## orthorhombic Sc2PoO [Pbam]
ML-r²SCAN results
predicted energy band gap: 0.0 eV

## PtSn/AlGaSb2(110) contact
ML-r2SCAN with HSE06 band edges results
remark: this method failed a lab check
n-type Schottky barrier: 0.5 eV

## trigonal Sr3Pr4O9 [P-3m1]
ML-r²SCAN results
B0: 110 GPa

## orthorhombic Ca10Ge5Te12Se8 [P21212]
ML-HSE06+D3 results
formation energy from the elements: -1.2 eV per atom